Estimated by a model fitted to DFT

Q: What does surrogate HSE06 give for one B atom in place of a host Hf atom immediately neighbouring a single H interstitial in monoclinic HfO2 (P21/c)?
A: The complex binding energy, B_Hf(0) + H_i(+1) → B_Hf–H_i(+1) is 1.03 eV.

Q: What does estimated HSE06 give for the Ti_Ga-Li_i pair in β-Ga2O3?
A: The binding energy of the complex formed via Ti_Ga(+1) + Li_i(+1) → Ti_Ga–Li_i(+2) is -0.38 eV.

Task: estimate the ML-predicted HSE06 result for the La-on-Al substitution directly beside the Sc_Al substitutional defect in wurtzite AlN.
Answer: binding energy (positive if they attract) (La_Al(+1) + Sc_Al(0) → La_Al–Sc_Al(+1)) 0.08 eV

Task: estimate the ML-HSE06 result for a complex of one Ba atom in place of a host Zr atom and an interstitial Ni atom at nearest-neighbour separation in monoclinic ZrO2 (P21/c).
Answer: energy lowering upon pairing, Ba_Zr(-1) + Ni_i(+2) → Ba_Zr–Ni_i(+1) 1.15 eV

Task: estimate the ML-predicted HSE06 result for the first-neighbour pair formed by Ge occupying one Cu site and substitutional Mo on the Cu site in cuprite Cu2O.
Answer: Fermi-level-dependent binding energy at mid-gap -0.37 eV

Task: estimate the ML-estimated HSE06 result for a nearest-neighbor pair of Sr at a Hf site and Li at a Hf site in Hf0.5Zr0.5O2 in hafnia's polar orthorhombic form, with Hf and Zr in alternate (001) planes.
Answer: neutral-state association energy 1.58 eV

Q: What does ML-predicted HSE06 give for Cu on W's site next to interstitial F in 2H-WSe2?
A: The neutral-state association energy is 0.62 eV.

Q: What does ML-estimated HSE06 give for the nearest-neighbour configuration of the Si-on-C substitution and a vacancy left by a missing C atom in 4H-SiC (P63mc)?
A: The stabilization energy of the pair in Si_C(0) + v_C(-2) → Si_C–v_C(-2) is 1.37 eV.

Task: estimate the ML-predicted HSE06 result for the 1NN complex of Sr substituting for Ga with the Te-on-As substitution in zinc-blende GaAs.
Answer: binding energy with the Fermi level at mid-gap 0.43 eV

Q: What does ML-estimated HSE06 give for interstitial N beside Be at a Ga site in wurtzite GaN?
A: The binding energy when E_F lies at the valence band's top is 2.73 eV.

Q: What does surrogate HSE06 give for a missing B atom paired with a F atom at an interstitial site in BN (F-43m)?
A: The Fermi-level-dependent binding energy at the valence band's top is 4.01 eV.

Q: What does ML-estimated HSE06 give for the B_Ge-Na_i pair in diamond-cubic Ge (Fd-3m)?
A: The neutral-state association energy is 1.01 eV.

Q: What does ML-estimated HSE06 give for La on the Al sublattice and a vacant O site side by side in θ-Al2O3?
A: The binding energy when E_F lies at mid-gap is 1.79 eV.

Q: What does surrogate hybrid DFT (HSE06) give for an interstitial Fe atom adjacent to an interstitial vanadium atom in diamond cubic Si?
A: The association energy (isolated defects minus complex) for (Fe_i–vanadium_i)• formed from Fe_i× + vanadium_i• is 0.66 eV.

Q: What does ML-HSE06 give for a single Ga vacancy in the first coordination shell of O at a site normally held by In in InGaZnO4 (P2/m) (an ordered alloy)?
A: The binding energy of the neutral pair is 1.4 eV.

Task: estimate the ML-estimated HSE06 result for the Cd_Be-Zn_Be complex in wurtzite BeO (P63mc).
Answer: defect-pair binding energy for Cd_Be(0) + Zn_Be(-2) → Cd_Be–Zn_Be(-2) 0.72 eV

Task: estimate the estimated HSE06 result for interstitial H next to one Fe atom in an interstitial position in β-Si3N4 (P63/m).
Answer: stabilization energy of the pair in Fe_i(0) + H_i(-1) → Fe_i–H_i(-1) 0.68 eV

Task: estimate the ML-HSE06 result for the nearest-neighbour pair of one S atom in place of a host C atom and the Cl_i defect in C (Fd-3m).
Answer: energy gain upon S_C(-1) + Cl_i(-1) → S_C–Cl_i(-2) 2.6 eV

Task: estimate the estimated HSE06 result for a complex of C at an O site and a Hf_Ge substitution in rutile GeO2.
Answer: complex binding energy, C_O(+6) + Hf_Ge(0) → C_O–Hf_Ge(+6) 0.21 eV

Q: What does surrogate HSE06 give for As on Ti's site next to interstitial F in anatase TiO2?
A: The complex binding energy for total charge -2 is 0.22 eV.

Task: estimate the surrogate HSE06 result for the Cl interstitial immediately neighbouring the O vacancy in bixbyite Sc2O3.
Answer: binding energy (positive if they attract) (v_O(+1) + Cl_i(-1) → v_O–Cl_i(0)) 1.6 eV

Task: estimate the surrogate HSE06 result for interstitial Cu and substitutional Y on the Si site side by side in α-quartz SiO2.
Answer: binding energy (positive if they attract) (Y_Si(-1) + Cu_i(-1) → Y_Si–Cu_i(-2)) -0.05 eV